Properties predicted by machine learning for known or invented materials.

Q: What does ML-r²SCAN give for amorphous Mg48Si36Sr16 oxynitride with 12% N (remark: a learned potential made the glass)?
A: The estimated gap with tail states is 3.36 eV.

Task: estimate the ML-r²SCAN result for amorphous Si70Y22Al8 oxide (remark: a learned potential made the glass).
Answer: estimated gap with tail states 4.76 eV

Task: estimate the ML-HSE06 result for amorphous Ge71S24Te5 (remark: a learned potential made the glass).
Answer: estimated gap without tail states 1.53 eV

Q: What does ML-HSE06 give for amorphous As21Ge13Se46Te20 (remark: a learned potential made the glass)?
A: The estimated gap without tail states is 1.93 eV.

Task: estimate the ML-r²SCAN result for amorphous SiSrAlOx (Si:Sr:Al = 56:29:15) (remark: a learned potential made the glass).
Answer: estimated gap with tail states 4.37 eV

Task: estimate the ML-HSE06 result for amorphous SiMgTiOx (Si:Mg:Ti = 58:32:10) (remark: a learned potential made the glass).
Answer: estimated gap with tail states 4.52 eV

Q: What does ML-r²SCAN give for amorphous Al73As24Y3 oxide (remark: a learned potential made the glass)?
A: The estimated gap with tail states is 3.80 eV.

Task: estimate the ML-r2SCAN+D3 result for amorphous Ge–Si–As–Se (31 at.% Ge, 18 at.% Si, 18 at.% As and 33 at.% Se) (remark: a learned potential made the glass).
Answer: estimated gap without tail states 1.40 eV

Q: What does ML-HSE06 give for amorphous Sb87Al13 oxide (remark: a learned potential made the glass)?
A: The estimated gap with tail states is 3.51 eV.

Task: estimate the ML-r²SCAN result for amorphous La-Si-O-N (cation ratio La:Si = 55:45, N/(N+O) = 0.08) (remark: a learned potential made the glass).
Answer: estimated gap with tail states 3.87 eV

Q: What does ML-r²SCAN give for amorphous Si-Sr-Al-O-N (cation ratio Si:Sr:Al = 62:21:17, N/(N+O) = 0.21) (remark: a learned potential made the glass)?
A: The estimated gap with tail states is 3.60 eV.

Q: What does ML-HSE06 give for amorphous Ge–As–Te–Se (24 at.% Ge, 16 at.% As, 16 at.% Te and 44 at.% Se) (remark: a learned potential made the glass)?
A: The estimated gap without tail states is 1.83 eV.

Q: What does ML-HSE06 give for amorphous YSiMgOx (Y:Si:Mg = 46:36:18) (remark: a learned potential made the glass)?
A: The estimated gap with tail states is 5.48 eV.

Task: estimate the ML-HSE06 result for amorphous Ge–Se–S (18 at.% Ge, 23 at.% Se and 59 at.% S) (remark: a learned potential made the glass).
Answer: estimated gap without tail states 2.90 eV

Q: What does ML-r²SCAN give for amorphous Ga-Si-O-N (cation ratio Ga:Si = 59:41, N/(N+O) = 0.34) (remark: a learned potential made the glass)?
A: The estimated gap with tail states is 2.70 eV.

Q: What does ML-r²SCAN give for amorphous AlSiNbOx (Al:Si:Nb = 65:21:14) (remark: a learned potential made the glass)?
A: The estimated gap with tail states is 3.42 eV.